Estimates for ideal, clean interfaces

## CuRhO$_{2}$(01$\bar{1}$2) covered by LaS(100)
surrogate r²SCAN+rVV10 results
remark: this method failed a lab check: work of separation
work of separation: 2.62 J/m2

## Ca(111) bonded to diamond-structured C(001)
surrogate r²SCAN+rVV10 results
remark: this method failed its lab check
work of separation: 2.74 J/m2